Values estimated by a neural network.

WHfO<sub>4</sub> (I4<sub>1</sub>/amd, No. 141)
functional: ML-DFT-HSE06
clamped-ion dielectric permittivity ε(∞): 5.48

SrYCuFeO5 (P4mm)
functional: ML-DFT-HSE06
clamped-ion dielectric permittivity ε(∞): 4.68

Ca<sub>2</sub>SrSe<sub>3</sub> (Immm, No. 71)
functional: ML-r2SCAN+rVV10 and PBEsol+U
clamped-ion dielectric permittivity ε(∞): 5.31

SrLi<sub>4</sub>Sb<sub>2</sub> (R-3m, No. 166)
functional: ML-HSE06, on the structure from r2SCANh
electronic contribution to the relative permittivity at the HSE06 level: 7.81

Sr<sub>7</sub>BaSe<sub>6</sub>S<sub>2</sub> (P-1, No. 2)
functional: ML-DFT-HSE06
clamped-ion dielectric permittivity ε(∞): 4.52

KYMg4Se4S2 (Fmm2)
functional: ML-DFT-r2SCAN
r2SCAN electronic dielectric constant: 4.46

CdAg<sub>2</sub>O<sub>4</sub> (I4<sub>1</sub>/amd, No. 141)
functional: ML-DFT-r2SCAN
clamped-ion dielectric permittivity ε(∞): 6.87

Sm4TeS3O12F4 (R3)
functional: ML-DFT-r2SCAN
clamped-ion dielectric permittivity ε(∞): 3.01

C4H4Li2O6 (Cc)
functional: ML-DFT-r2SCAN
r2SCAN electronic dielectric constant: 2.38

Sn<sub>7</sub>PbO<sub>16</sub> (Fmmm, No. 69)
functional: ML-DFT-HSE06
clamped-ion dielectric permittivity ε(∞): 4.09

MoTeO<sub>6</sub> (P-1, No. 2)
functional: ML-DFT-HSE06
clamped-ion dielectric permittivity ε(∞): 5.02

NaMg3FeMoCl10 (Cm)
functional: ML-r2SCAN+U+rVV10 and HSE06
clamped-ion dielectric permittivity ε(∞): 2.99

ZrKCs<sub>2</sub>OF<sub>5</sub> (I4mm, No. 107)
functional: ML-DFT-HSE06
clamped-ion dielectric permittivity ε(∞): 2.29

Cs5Ta3V2N10 (I-42d)
functional: ML-DFT-r2SCAN
r2SCAN electronic dielectric constant: 6.02

BeSiAs (Imm2)
functional: ML-DFT-r2SCAN
r2SCAN electronic dielectric constant: 10.3

LuCsO<sub>2</sub> (P6<sub>3</sub>/mmc, No. 194)
functional: ML-DFT-r2SCAN
r2SCAN electronic dielectric constant: 3.96

La<sub>2</sub>PbO<sub>4</sub> (R-3m, No. 166)
functional: ML-DFT-HSE06
clamped-ion dielectric permittivity ε(∞): 4.87

Cr<sub>2</sub>La<sub>2</sub>SrO<sub>7</sub> (I4/mmm, No. 139)
functional: ML-DFT-HSE06
clamped-ion dielectric permittivity ε(∞): 4.64

SnTiHfO<sub>6</sub> (P4<sub>2</sub>nm, No. 102)
functional: ML-DFT-r2SCAN
clamped-ion dielectric permittivity ε(∞): 4.98

NbNiFrO<sub>2</sub>F<sub>4</sub> (C2, No. 5)
functional: ML-DFT-HSE06
clamped-ion dielectric permittivity ε(∞): 2.84

lithium metaantimonate (LiSbO<sub>3</sub>) (C2/m, No. 12)
functional: ML-DFT-r2SCAN
r2SCAN electronic dielectric constant: 3.28

smirnite (Bi<sub>2</sub>O<sub>5</sub>Te)
functional: ML-DFT-r2SCAN
r2SCAN electronic dielectric constant: 5.14

AlGaIr4O11 (P21/c)
functional: ML-DFT-r2SCAN
r2SCAN electronic dielectric constant: 12.0

CuFe<sub>3</sub>Hf<sub>6</sub>FrF<sub>36</sub> (R-3c, No. 167)
functional: ML-r2SCAN+U and HSE06
clamped-ion dielectric permittivity ε(∞): 2.26